Surrogate-model predictions

Q: What does ML-estimated r2SCAN+rVV10 give for tetragonal LaCuOS(001) on top of cubic LiI(100)?
A: The work of separation is 0.81 J/m².

Q: What does ML-estimated r2SCAN+rVV10 give for cubic HoTe(100) on top of cubic LaB<sub>6</sub>(111)?
A: The work of separation is 1.12 J/m².

Q: What does ML-estimated r2SCAN+rVV10 give for R-3m PdCoO2(0001) on Cmcm TaB(111)?
A: The work of separation is 5.3 J/m².

Task: estimate the ML-estimated r2SCAN+rVV10 result for trigonal Ti<sub>6</sub>O(10-10) on top of monoclinic LiTa<sub>3</sub>O<sub>8</sub>(010) (remark: this method failed a lab check: work of separation).
Answer: work of separation 3.09 J/m²

Q: What does ML-estimated r2SCAN+rVV10 give for tetragonal TmOI(001) on top of cubic Li<sub>3</sub>NbO<sub>4</sub>(100)?
A: The work of separation is 0.27 J/m².

Task: estimate the ML-estimated r2SCAN+rVV10 result for the interface between Zr(0001) and Ta<sub>2</sub>O<sub>5</sub>(110) (remark: this method failed a lab check: a work of adhesion's change between two substrates).
Answer: work of separation 2.53 J/m²

Q: What does ML-estimated r2SCAN+rVV10 give for tetragonal Nb<sub>3</sub>Si(100) on top of rhombohedral Mo<sub>3</sub>Te<sub>4</sub>(10-11)?
A: The work of separation is 2.09 J/m².

Task: estimate the ML-estimated r2SCAN+rVV10 result for the interface between Al<sub>3</sub>Sc(111) and PtSi(210) (remark: this method has passed no lab check, and failed one on pairs that react).
Answer: work of separation 2.47 J/m²